- tetragonal Pd4Se(100)/rock-salt SrPo(100) interface: ML-r2SCAN+rVV10 with HSE06 band edges (remark: this method failed a lab check) electron barrier 1.0 eV
- tetragonal TiAl(110)/tetragonal Cu2CdSnS4(001) interface: ML-r2SCAN+rVV10 with HSE06 band edges (remark: this method failed a lab check) electron barrier 0.4 eV
- cubic TiRu(100)/tetragonal BaTiO3(100) interface: ML-r2SCAN+rVV10 with HSE06 band edges (remark: this method failed a lab check) electron barrier 0.3 eV
- rhombohedral MoB2(10-14)/tetragonal SrS2(100) interface: ML-r2SCAN+rVV10 with HSE06 band edges (remark: this method failed a lab check) electron barrier 1.8 eV
- face-centered cubic Ag(111)/L-Mg2NF(101) interface: ML-r2SCAN+rVV10 with HSE06 band edges (remark: this method failed a lab check) electron barrier 2.1 eV
- orthorhombic PtSi(100)/orthorhombic MoO3(100) interface: ML-r2SCAN+rVV10 with HSE06 band edges (remark: this method failed a lab check) electron barrier 0.2 eV
- P63/mmc PdTe(10-10) on Fm-3m BaO(100): ML-r2SCAN+rVV10 with HSE06 band edges (remark: this method failed a lab check) electron barrier 2.3 eV
- Fm-3m Co2FeAl(100) on P4/nmm BaZrN2(001): ML-r2SCAN+rVV10 with HSE06 band edges (remark: this method failed a lab check) electron barrier 0.2 eV